{"formula": "manganese aluminum silicide Mn4AlSi", "sg": "No. 124", "xc": "ML-DFT-r2SCAN", "bulk modulus K [GPa]": 98}
{"formula": "manganese iron boride Mn7FeB32", "sg": "No. 87", "xc": "ML-DFT-r2SCAN", "bulk modulus K [GPa]": 242}
{"formula": "BeFr3Ge2I9", "sg": "No. 129", "xc": "ML-DFT-r2SCAN", "bulk modulus K [GPa]": 13}
{"formula": "manganese nickel selenide MnNiSe4", "sg": "No. 15", "xc": "ML-r²SCAN+rVV10", "bulk modulus K [GPa]": 33}
{"formula": "Ti-Co-Zn compound TiCo4Zn", "sg": "No. 216", "xc": "ML-DFT-r2SCAN", "bulk modulus K [GPa]": 173}
{"formula": "InAlYCaAs2", "sg": "No. 69", "xc": "ML-DFT-r2SCAN", "bulk modulus K [GPa]": 57}
{"formula": "Co21Al3O4F44", "sg": "No. 8", "xc": "ML-r²SCAN+U", "bulk modulus K [GPa]": 102}
{"formula": "V4NbTaNO3", "sg": "No. 148", "xc": "ML-DFT-r2SCAN", "bulk modulus K [GPa]": 225}
{"formula": "BaTeF6", "sg": "P212121", "xc": "ML-r²SCAN+rVV10", "bulk modulus K [GPa]": 38}
{"formula": "Nb-Mg-Cu compound Nb2Mg3Cu2", "sg": "No. 12", "xc": "ML-DFT-r2SCAN", "bulk modulus K [GPa]": 89}
{"formula": "Ni3Pt4Rh", "sg": "C2/m", "xc": "ML-DFT-r2SCAN", "bulk modulus K [GPa]": 235}
{"formula": "Ag-Pd-Al compound AgPd6Al", "sg": "No. 123", "xc": "ML-DFT-r2SCAN", "bulk modulus K [GPa]": 170}
{"formula": "iron yttrium aluminum oxide Fe4Y12Al16O47", "sg": "No. 6", "xc": "ML-DFT-r2SCAN", "bulk modulus K [GPa]": 206}
{"formula": "Pb-Zn compound Pb2Zn5", "sg": "No. 55", "xc": "ML-DFT-r2SCAN", "bulk modulus K [GPa]": 56}
{"formula": "Sb3SSe2", "sg": "No. 164", "xc": "ML-r²SCAN+D4", "bulk modulus K [GPa]": 32}
{"formula": "La4SbTe3", "sg": "I4/mmm", "xc": "ML-r²SCAN+rVV10", "bulk modulus K [GPa]": 60}